Estimated by a model fitted to DFT

ML-predicted HSE06 predicts that Zr on the Al sublattice as a nearest neighbour of a single P atom replacing Al in theta-Al2O3 has a binding energy of the neutral pair of 1 eV.

ML-HSE06 gives the first-neighbour pair formed by interstitial H and the Na-on-Hf substitution in HfO2 in Pca21 a defect-pair binding energy for Na_Hf(-3) + H_i(+1) → Na_Hf–H_i(-2) of 1.16 eV.

ML-predicted HSE06 predicts that a nearest-neighbor pair of Re in place of one C atom and Al on the C site in 4H-SiC has a binding energy of the complex formed via Al_C(-1) + Re_C(0) → Al_C–Re_C(-1) of 0.4 eV.

estimated r2SCAN gives interstitial Mn diffusion in AlN in P63mc (wurtzite, charge 0) a migration barrier of 1.25 eV.